Throughout this document, values are a machine-learned model's estimates of what the named functional would produce, not calculations or measurements. Some random noise has been added.

Surrogate r2SCAN puts the interfacial segregation energy (energy at the preferred interface site, taking the semiconductor interior as zero) for interstitial Au at the boundary between Si(110) and a film of ZrSi2 (remark: an idealized interface) at -2.9 eV.
The entry for the Cd(0001)-on-B-ended CuAl2-type Ta2B(001) interface carrying 10.0 atoms of N per square nanometre (remark: not checked against measurements) records the surrogate r2SCAN interfacial work of separation (both surfaces relaxed, impurity retained by the one that binds it more strongly) as about 0.5 J/m².
Question: For La at a site normally held by Ge in the first coordination shell of Co occupying one Si site in SiGe, ordered as zinc blende (the real alloy is random), what is the binding energy (separated minus paired, all defects neutral) in surrogate HSE06? Answer: about 1.6 eV.
Surrogate HSE06 predicts the neutral-state binding energy for the Hf interstitial and the La-on-Si substitution on neighbouring sites in Si to be about 2.6 eV.
Within the surrogate HSE06 approximation, the binding energy (separated minus paired, all defects neutral) for an extra H atom between lattice sites as a nearest neighbour of Ag at an interstitial site in InGaAs2 takes the value 0.7 eV.
Applied to Nb(110) in contact with LaScO3(010) (orthorhombic perovskite structure) across an interface containing an amount of H equivalent to 0.44 ML (remark: not checked against measurements), surrogate r2SCAN gives the film-substrate work of separation (including relaxation, with the impurity remaining on the surface where it is more stable) as 1.2 J/m2.
The defect-pair binding energy that surrogate HSE06 assigns to the first-neighbour pair formed by an extra Pt atom between lattice sites and the Sn-on-Si substitution in orthorhombic Si2N2O (remark: all defects neutral) is 1.2 eV.
The neutral-pair binding energy (positive when the pair is more stable than its separate neutral parts) that surrogate HSE06 assigns to a pair of adjacent defects in zinc-blende InP comprising the Li_i defect and one N atom in place of a host P atom is 1.0 eV.
For the interface segregation energy of an interface between Pd and Ge(001) containing an extra vanadium atom between lattice sites (remark: an idealized interface), surrogate r2SCAN yields about -2.06 eV.
Surrogate HSE06 binding energy for interstitial vanadium paired with Mn occupying one Si site at nearest-neighbour distance in SiC (F-43m) (remark: all defects neutral): 3.3 eV.
According to surrogate HSE06, the pair dissociation energy (energy needed to split the neutral pair into isolated neutral defects) for an extra Fe atom between lattice sites as a nearest neighbour of Na at a site normally held by Si in ZrSiO4 (I41/amd) equals 7.68 eV.
Q: What is the surrogate r2SCAN segregation energy for an interstitial Pd atom at the buried interface of RhSi-covered Si(110) (remark: an idealized interface)? A: -1.3 eV.
In this work, the bulk-to-interface segregation energy for the Pt_i defect at the interface that Si(110) forms with SrSi (remark: an idealized interface) at the surrogate r2SCAN level is -2.9 eV.
